compound  space group  theory  remark  result
In0.375Al0.625As0.6875Sb0.3125–AlSb heterointerface on a (110) In0.75Ga0.25As substrate  -  ML-HSE06+SOC  this method failed a lab check  conduction band offset of the second layer with respect to the first layer 0.19 eV
C13H10IN3O7  P-1, #2  ML-DFT-r2SCAN  -  shear modulus μ 5.5 GPa
PdGeO4(010) surface  Cmmm, #65  an ML model of the study of adsorption in HSE06 (starting from r²SCAN's structures)  -  E_ads of CO (HSE06) -1.09 eV
monolayer WSe2 on ZrSiTe  -  ML-r²SCAN+rVV10 with HSE06 band edges  this method failed a lab check  electron injection barrier 1.43 eV